Estimated by a model fitted to DFT

{"compound": "HfZrO4", "space_group": "Pc", "system": "Mg substituting for Zr with the Zr monovacancy as its nearest neighbour, an ordered alloy", "method": "ML-HSE06", "binding energy for Mg_Zr(0) + v_Zr(0) → Mg_Zr–v_Zr(0) [eV]": 1.57}
{"compound": "monoclinic HfO2", "system": "interstitial manganese beside a fluorine interstitial", "method": "estimated HSE06", "binding energy of the pair in charge state +2 [eV]": 1.13}
{"compound": "zinc-blende GaAs", "system": "Na replacing a Ga atom next to the As vacancy", "method": "estimated HSE06", "energy lowering upon pairing, Na_Ga(0) + v_As(+1) → Na_Ga–v_As(+1) [eV]": 2.19}
{"compound": "4H-SiC", "system": "complex of Cl in place of one Si atom and an extra, interstitial Li atom", "method": "estimated HSE06", "binding energy (positive if they attract) (Cl_Si(-1) + Li_i(-1) → Cl_Si–Li_i(-2)) [eV]": 2.45}
{"compound": "alpha-Al2O3", "space_group": "R-3c", "system": "complex of the Cu-on-Al substitution and Fe substituting for Al at nearest-neighbour separation", "method": "ML-estimated HSE06", "binding energy (positive if they attract) (between neutral defects) [eV]": 0.58}
{"compound": "wurtzite GaN", "space_group": "P63mc", "system": "one Ga atom in an interstitial position next to one Ge atom in place of a host Ga atom", "method": "ML-estimated HSE06", "binding energy (attraction positive) for Ge_Ga(+1) + Ga_i(+3) → Ge_Ga–Ga_i(+4) [eV]": -1.53}
{"compound": "wurtzite AlN", "space_group": "P63mc", "system": "Br at a N site paired with substitutional Ca on the Al sublattice", "method": "ML-estimated HSE06", "complex binding energy, Br_N(+2) + Ca_Al(-1) → Br_N–Ca_Al(+1) [eV]": 1.4}
{"compound": "c-Si", "system": "extra Na atom between lattice sites directly beside Se on the Si sublattice", "method": "estimated HSE06", "binding energy associated with Se_Si(0) + Na_i(+1) + e⁻ → Se_Si–Na_i(0) [eV]": 0.57}
{"compound": "β-Ga2O3", "system": "nearest-neighbor pair of calcium replacing a gallium atom and a silver atom occupying a gallium site", "method": "ML-HSE06", "binding energy (positive if they attract) (Ag_Ga(0) + Ca_Ga(0) → Ag_Ga–Ca_Ga(0)) [eV]": 0.62}
{"compound": "bixbyite In2O3", "space_group": "Ia-3", "system": "C at an O site beside a B atom occupying an In site", "method": "surrogate HSE06", "fixed-charge binding energy (q = +4) [eV]": 2.26}
{"compound": "baddeleyite (ZrO2)", "system": "P on the Zr sublattice and the Sr-on-Zr substitution on neighbouring sites", "method": "ML-HSE06", "binding energy (Fermi level at mid-gap) [eV]": 1.19}
{"compound": "α-quartz SiO2", "space_group": "P3221", "system": "extra, interstitial Cu atom next to an extra, interstitial Li atom", "method": "ML-estimated HSE06", "binding energy (positive if they attract) (between neutral defects) [eV]": 4.14}
{"compound": "rutile GeO2", "system": "Ga on Ge's site next to Sc on Ge's site", "method": "estimated HSE06", "binding energy (positive if they attract) (Ga_Ge(-1) + Sc_Ge(0) → Ga_Ge–Sc_Ge(-1)) [eV]": 0.24}